Machine-learning estimates for possibly hypothetical materials (not simulated directly):

Compound, Space group, Functional, R at λ = 450 nm [%]
Ru7Ga3, "C2/m, No. 12", ML-r2SCAN, 62.8
Na9Ag3O2, "Aem2, No. 39", ML-r2SCAN, 46.3
CaLa3Sc8, "R3m, No. 160", ML-r2SCAN, 60.1
Sr5In19, "I4/m, No. 87", ML-r2SCAN, 70.5
HfGe, "Cmcm, No. 63", ML-r2SCAN, 45.7
Y6Ni3Pd8Ru3C5, P4/mmm, ML-r2SCAN, 46.6
Sc2MgTiN, P4/mmm, ML-r2SCAN, 45.8
ZrAuBi, "P-62m, No. 189", ML-r2SCAN, 52.0
MoCu2In, P4/mmm, ML-r2SCAN, 49.6
Zn5Ga4Sn, "Pmmn, No. 59", ML-r2SCAN, 84.3
La16Mg7Co24Rh32O, "P-4m2, No. 115", ML-r2SCAN, 54.0
Sc12AlSn2Pd6, "R-3m, No. 166", ML-r2SCAN, 40.1